# Surrogate-model predictions

At the ML-r2SCAN level, a film of Ag3Cu on amorphous hafnium silicate (remark: a learned potential made the glass) shows a rigid work of separation of 0.39 J m-2.

At the ML-r2SCAN level, a film of W3Ca on amorphous silica (remark: a learned potential made the glass) shows a rigid work of separation of 2.26 J m-2.

At the ML-r2SCAN level, a film of Mo3Ga on amorphous hafnium silicate (remark: a learned potential made the glass) shows a rigid work of separation of 0.90 J m-2.

According to ML-r2SCAN, a film of crystalline Ti3HfN4 on amorphous zirconia (remark: a learned potential made the glass) has a rigid work of separation of 2.23 J m-2.

According to ML-r2SCAN, a film of crystalline V3MoN4 on amorphous hafnium oxide (remark: a learned potential made the glass) has a rigid work of separation of 1.84 J m-2.

According to ML-r2SCAN, a film of Ba3Bi on amorphous alumina (remark: a learned potential made the glass) has a rigid work of separation of 2.20 J m-2.

According to ML-r2SCAN, a film of W3V on amorphous alumina (remark: a learned potential made the glass) has a rigid work of separation of 2.61 J m-2.

According to ML-r2SCAN, a film of crystalline ScTiC2 on amorphous zirconia (remark: a learned potential made the glass) has a rigid work of separation of 4.30 J m-2.

According to ML-r2SCAN, a film of Ir3W on amorphous alumina (remark: a learned potential made the glass) has a rigid work of separation of 1.75 J m-2.

According to ML-r2SCAN, a film of crystalline TaWN2 on amorphous alumina (remark: a learned potential made the glass) has a rigid work of separation of 1.18 J m-2.

At the ML-r2SCAN level, crystalline MoAlC2 on amorphous HfO2 (remark: a learned potential made the glass) shows a rigid work of separation of 2.41 J m-2.

According to ML-r2SCAN, crystalline Nb3Ir on amorphous ZrO2 with 7 O/nm² between them (remark: a learned potential made the glass) has a rigid work of separation of 3.31 J m-2.

At the ML-r2SCAN level, crystalline Ta3MoN4 on amorphous ZrO2 (remark: a learned potential made the glass) shows a rigid work of separation of 1.45 J m-2.

At the ML-r2SCAN level, a film of Tc3Au on amorphous alumina (remark: a learned potential made the glass) shows a rigid work of separation of 1.08 J m-2.

At the ML-r2SCAN level, Ta3Y on amorphous Al2O3 (remark: a learned potential made the glass) shows a rigid work of separation of 3.16 J m-2.

According to ML-r2SCAN, a film of Ga3Co on amorphous hafnium oxide (remark: a learned potential made the glass) has a rigid work of separation of 0.78 J m-2.

At the ML-r2SCAN level, a film of crystalline AlC on amorphous hafnium oxide, with 7 interfacial O atoms per nm² (remark: a learned potential made the glass) shows a rigid work of separation of 3.18 J m-2.

At the ML-r2SCAN level, a film of largely disordered BaAg on amorphous alumina (remark: a learned potential made the glass) shows a rigid work of separation of 2.35 J m-2.

According to ML-r2SCAN, a film of crystalline Nb3MoC4 on amorphous alumina, with 2 interfacial O atoms per nm² (remark: a learned potential made the glass) has a rigid work of separation of 2.30 J m-2.

At the ML-r2SCAN level, a film of crystalline MoNb on amorphous alumina, with 4.5 interfacial O atoms per nm² (remark: a learned potential made the glass) shows a rigid work of separation of 2.03 J m-2.

According to ML-r2SCAN, a film of largely disordered BaLa on amorphous alumina (remark: a learned potential made the glass) has a rigid work of separation of 3.13 J m-2.

At the ML-r2SCAN level, a film of La3Al on amorphous alumina, with 7 interfacial O atoms per nm² (remark: a learned potential made the glass) shows a rigid work of separation of 2.77 J m-2.

At the ML-r2SCAN level, a film of NiLa on amorphous hafnium oxide (remark: a learned potential made the glass) shows a rigid work of separation of 2.81 J m-2.

According to ML-r2SCAN, a film of Mn3Zr on amorphous hafnium oxide (remark: a learned potential made the glass) has a rigid work of separation of 3.32 J m-2.